{"compound": "cubic GaN(110) with a β′-NbRu(111) overlayer", "method": "ML-r2SCAN+rVV10 with HSE06 band edges", "remark": "this method failed a lab check", "Ec − EF at the interface [eV]": 0.8}
{"compound": "orthorhombic Sr2Si(001) with a β-W(100) overlayer", "method": "ML-r2SCAN+rVV10 with HSE06 band edges", "remark": "this method failed a lab check", "Ec − EF at the interface [eV]": 0.3}
{"compound": "cubic GaSb(110) with a CsCl-type SmRh(100) overlayer", "method": "ML-r2SCAN+rVV10 with HSE06 band edges", "remark": "this method failed a lab check; 4f levels left out", "Ec − EF at the interface [eV]": 0.5}
{"compound": "Im-3m Fe(110) on Fd-3m C(110), fit 3", "method": "ML-r2SCAN+rVV10 with HSE06 band edges", "remark": "this method failed a lab check", "Ec − EF at the interface [eV]": 4.3}